{"formula": "GePdAu2O6", "sg": "P-1", "xc": "ML-r²SCAN", "optical dielectric constant calculated with r2SCAN": 8.4}
{"formula": "Hg3CdGa2S2Cl6", "sg": "P-1", "xc": "ML-HSEsol", "ε∞": 4.19}
{"formula": "chromium(III) oxide", "sg": "C2/c", "xc": "ML-r²SCAN+U and HSE06", "ε∞": 5.14}
{"formula": "Li4MnRhO6", "sg": "C2", "xc": "ML-HSE06", "ε∞": 5.74}
{"formula": "chalcopyrite silver aluminium telluride", "xc": "ML-HSE06", "ε∞": 7.26}
{"formula": "Rb6Li2Sn3W9O38", "sg": "C2", "xc": "ML-HSE06", "ε∞": 3.29}
{"formula": "C5H4O4", "sg": "Cmcm", "xc": "ML-r²SCAN", "optical dielectric constant calculated with r2SCAN": 2.52}
{"formula": "ZrPd2O6", "sg": "Pnma", "xc": "ML-HSE06", "ε∞": 8.4}
{"formula": "Ba16SbTa7O24N8", "sg": "Cm", "xc": "ML-r²SCAN", "optical dielectric constant calculated with r2SCAN": 4.55}
{"formula": "MgGa2SiP4", "sg": "Cm", "xc": "ML-r²SCAN", "ε∞": 8.6}
{"formula": "Sr9WS2O18", "sg": "P2_1", "xc": "ML-HSE06", "ε∞": 3.12}
{"formula": "InZrSbO6", "sg": "P-1", "xc": "ML-r²SCAN", "ε∞": 4.26}
{"formula": "OsPS", "sg": "P2_1/c", "xc": "ML-HSE06", "ε∞": 13.5}
{"formula": "SrYAlTiO6", "sg": "Pc", "xc": "ML-r²SCAN", "optical dielectric constant calculated with r2SCAN": 4.59}
{"formula": "K7NaCa2O6", "sg": "P222_1", "xc": "ML-r²SCAN", "optical dielectric constant calculated with r2SCAN": 2.87}
{"formula": "BaNa3BeNbN4", "sg": "C2/c", "xc": "ML-r²SCAN", "ε∞": 4.77}
{"formula": "NH4FrF2", "sg": "Pnma", "xc": "ML-r²SCAN", "ε∞": 2.24}
{"formula": "lanthanum sulfide chloride", "sg": "P4/nmm", "xc": "ML-r²SCAN and r²SCAN+rVV10", "ε∞": 5.21}
{"formula": "HgCdS2", "sg": "I-42d", "xc": "ML-r²SCAN", "optical dielectric constant calculated with r2SCAN": 7.39}
{"formula": "Sr2Ca4Ru3F24", "sg": "C2/m", "xc": "ML-HSE06", "ε∞": 2.35}
{"formula": "NdC6N9", "sg": "Cmcm", "xc": "ML-r²SCAN", "ε∞": 2.97}
{"formula": "hafnium titanate", "sg": "I4_1/a", "xc": "ML-r²SCAN", "optical dielectric constant calculated with r2SCAN": 5.36}
{"formula": "CdBeO2", "sg": "Pna2_1", "xc": "ML-r²SCAN", "ε∞": 4.15}
{"formula": "InSbS4", "sg": "I-4", "xc": "ML-r²SCAN", "optical dielectric constant calculated with r2SCAN": 5.45}
{"formula": "LiScPb", "sg": "F-43m", "xc": "ML-HSE06", "ε∞": 15.6}
{"formula": "Al2GaSb3O12", "sg": "I4_1md", "xc": "ML-HSE06", "ε∞": 3.64}
{"formula": "V3Hg2SCl3O7", "sg": "P-1", "xc": "ML-r²SCAN", "optical dielectric constant calculated with r2SCAN": 4.54}
{"formula": "K2HgIn2I6", "sg": "P6_3mc", "xc": "ML-r²SCAN", "optical dielectric constant calculated with r2SCAN": 4.37}
{"formula": "arsenic tritelluride", "sg": "I-4", "xc": "ML-r²SCAN", "optical dielectric constant calculated with r2SCAN": 15.5}
{"formula": "Ba2Sm4Se3O7", "sg": "C2", "xc": "ML-r²SCAN", "optical dielectric constant calculated with r2SCAN": 5.09}
{"formula": "BiPO2Se", "sg": "P2_1/c", "xc": "ML-r²SCAN", "ε∞": 6.71}
{"formula": "LiYPd2O6", "sg": "R3", "xc": "ML-r²SCANh", "ε∞": 7.10}